# Output of a DFT surrogate for possibly hypothetical materials (not first-principles results)

CeMn4Nb43Fe3Pt3 (P-3m1) by ML-r²SCAN → bulk modulus 168 GPa
MgPSbSn (Cc, #9) by ML-r²SCAN+rVV10 → bulk modulus 50.9 GPa
BiP4Y5 (R-3m, #166) by ML-r²SCAN → bulk modulus 83 GPa
PrFeB4 (I4/mmm) by ML-r²SCAN → bulk modulus 172 GPa